Formula; Symmetry; Functional; Estimated electronic band gap [eV]
Sc7SbCl12; Fmmm; ML-HSE06; 0.2